{"formula": "Ni3O5", "sg": "P2/c, #13", "xc": "ML-r²SCAN+U", "effective mass (holes) [m₀]": 3.0}
{"formula": "MgCu2WF8", "sg": "C2/c, #15", "xc": "ML-r²SCAN+U", "effective mass (holes) [m₀]": 13}
{"formula": "LaZnInSe3", "sg": "Pnma, #62", "xc": "ML-r²SCAN+rVV10", "effective mass (holes) [m₀]": 0.8}
{"formula": "K2CaHgSbAs", "sg": "Pmc21, #26", "xc": "ML-r²SCAN+rVV10", "effective mass (holes) [m₀]": 0.5}
{"formula": "TiGeF8", "sg": "R-3, #148", "xc": "ML-DFT-r2SCAN", "effective mass (holes) [m₀]": 18}
{"formula": "Al2Zn3InSeS6", "sg": "C2, #5", "xc": "ML-r²SCAN+rVV10", "effective mass (holes) [m₀]": 3.0}
{"formula": "C11H20AuClN2", "sg": "C2/c", "xc": "ML-r²SCAN+rVV10", "effective mass (holes) [m₀]": 6}
{"formula": "NbS2Cl2", "sg": "C2/m", "xc": "ML-r²SCAN+rVV10", "effective mass (holes) [m₀]": 3.0}